Surrogate-model predictions

According to estimated r2SCAN+rVV10, Fd-3m ScNi2(111) on F-43m LuNiSb(110) (remark: this method failed a lab check: work of separation) has a separation work of 2.9 J/m2.

According to estimated r2SCAN+rVV10, cubic CoAl(110) with a monoclinic Cu$_6$Sn$_5$(100) overlayer has a separation work of 2.5 J/m2.

At the estimated r2SCAN+rVV10 level, tetragonal V$_3$B$_2$(100) with a body-centered cubic W(100) overlayer shows a separation work of 6.8 J/m2.

According to estimated r2SCAN+rVV10, rhombohedral CaPtF$_6$(01$\bar{1}$2) with a cubic SrHg(110) overlayer (remark: this method failed a lab check: work of separation) has a separation work of 4 J/m2.

According to estimated r2SCAN+rVV10, tetragonal SnO$_2$(100) with a hexagonal TaSi$_2$(0001) overlayer (remark: this method failed a lab check: work of separation) has a separation work of 2.5 J/m2.

At the estimated r2SCAN+rVV10 level, rhombohedral HgIn(01$\bar{1}$2) with a trigonal Ni$_2$In$_3$(0001) overlayer shows a separation work of 1.6 J/m2.

At the estimated r2SCAN+rVV10 level, TaN(10$\bar{1}$1) (P$\bar{6}$m2) with a cubic HoTl(100) overlayer shows a separation work of 3.6 J/m2.

According to estimated r2SCAN+rVV10, orthorhombic MgB$_4$(101) with a cubic CdSe(110) overlayer has a separation work of 1.4 J/m2.

According to estimated r2SCAN+rVV10, orthorhombic GeS(001) with a cubic Mg$_2$Si(110) overlayer has a separation work of 0.8 J/m2.

According to estimated r2SCAN+rVV10, hexagonal Zr(10$\bar{1}$1) with a hexagonal Mg(10$\bar{1}$0) overlayer has a separation work of 2.2 J/m2.

According to estimated r2SCAN+rVV10, cubic Co$_2$MnGa(110) with a C15 PrPt$_2$(110) overlayer has a separation work of 3.4 J/m2.

According to estimated r2SCAN+rVV10, hexagonal close-packed Os(0001) with a cubic LaPd$_3$(111) overlayer has a separation work of 3.5 J/m2.

According to estimated r2SCAN+rVV10, tetragonal CaHCl(001) with an orthorhombic BaZnOS(010) overlayer has a separation work of 0.4 J/m2.

At the estimated r2SCAN+rVV10 level, hexagonal MoSe$_2$(0001) with a cubic ScSb(100) overlayer (remark: this method failed a lab check: work of separation) shows a separation work of 0.3 J/m2.

At the estimated r2SCAN+rVV10 level, P-3m1 PtSe2(0001) on Pm-3m LiTl(111) shows a separation work of 1 J/m2.

According to estimated r2SCAN+rVV10, Pm-3m Ba3SnO(100) on F-43m ZnS(110) (remark: this method failed a lab check: work of separation) has a separation work of 1 J/m2.